MnV(BrO₄)₂ in P2₁/m was studied in ML-r2SCAN+U, where its hole mass equals 4.1 m_e. Within ML-r²SCAN, Sr₃Ir₄Si₄ in Immm is found to have an estimated band gap of 0.00 eV. glassy Ge₁₄P₁₂Se₂₁Te₅₃ was studied in ML-r2SCAN+rVV10 (remark: a learned potential made the glass), where its Young's modulus equals 18.2 GPa. Within ML-HSE, a (001)-oriented Ta₂O₅ surface in P2₁/m (from the bulk band edges) is found to have an ionization potential of 9.76 eV.